Surrogate-model predictions

| formula | functional | remark | ideal work of separation [J/m²] |
|---|---|---|---|
| GaAs(111)B deposited on Ag3PSe4(010) | ML-estimated r²SCAN+rVV10 | - | 0.65 |
| P4/mbm V3B2(201) on Pm-3m CuAu3(110) | ML-estimated r²SCAN+rVV10 | - | 3.43 |
| LaGa2(10-12) deposited on ZrTe3(001) | ML-estimated r²SCAN+rVV10 | - | 1.32 |
| NdPt2(100) deposited on V3Ge(100) | ML-estimated r²SCAN+rVV10 | - | 3.8 |
| V2O5(001) (shcherbinaite structure)–CuZn(110) interface | ML-estimated r²SCAN+rVV10 | this method failed a lab check: a work of adhesion's change between two substrates | 1.12 |
| NdHg(100) deposited on YB12(100) | ML-estimated r²SCAN+rVV10 | - | 3.34 |
| V3Ge(100) deposited on Ta4N5(001) | ML-estimated r²SCAN+rVV10 | - | 3.39 |
| Ru7B3(11-20) deposited on SnO2(110) | ML-estimated r²SCAN+rVV10 | this method failed a lab check: work of separation | 2.04 |
| Zr3Te(110) deposited on SrHg(100) | ML-estimated r²SCAN+rVV10 | - | 2.49 |
| P63/mmc Tc(0001) on P6/mmm YCo5(0001) | ML-estimated r²SCAN+rVV10 | - | 4.51 |
| Fm-3m Rb2TeCl6(111) on Pmmm KAuO2(001) | ML-estimated r²SCAN+rVV10 | - | 0.26 |
| Y3Ge5(010) deposited on ScPt3(100) | ML-estimated r²SCAN+rVV10 | - | 3.47 |
| KBr(001) (rock salt structure)–Ca(111) interface | ML-estimated r²SCAN+rVV10 | this method failed a lab check: a work of adhesion's change between two substrates | 0.22 |
| P4/nmm LaCuOSe(102) on P4/nmm PrOCl(001) | ML-estimated r²SCAN+rVV10 | - | 0.62 |
| Cmcm Zr3AlN(001) on P6/mmm ScB2(11-20) | ML-estimated r²SCAN+rVV10 | - | 3.52 |
| NbSi2(0001) (C40 structure)–Pd(111) interface | ML-estimated r²SCAN+rVV10 | this method has passed no lab check, and failed one on pairs that react | 4.34 |